Approximate values from a learned model (not first-principles results).

With ML-DFT-r2SCAN, we obtain for CuPd$_{2}$Te$_{4}$ [No. 227] a visible light transmittance of a 10 nm film of 28.6 %.